Neural-network predictions (not simulated directly)

Within ML-r2SCAN+rVV10 with HSE06 band edges, Bi4Se3 (0001) (R-3m)/KPrS2 (10-14) (R-3m) (remark: this method failed a lab check; 4f levels left out) is found to have a Schottky barrier to the conduction band of 1.80 eV.

Within ML-DFT (r2SCAN), amorphous Si64Y20Sc11La5 oxide (remark: a learned potential made the glass) is found to have a predicted electronic band gap taking tail states into account of 4.56 eV.

Within ML-r2SCAN+rVV10, Ba4MgHgTe6 [Fddd] is found to have an electron effective mass m* of 0.42 mₑ.

Ba2Cu3VS6(110) [C2/c] (from the bulk band edges) was studied in ML-hybrid DFT (HSE06), where its ionization potential (IP) equals 5.12 eV.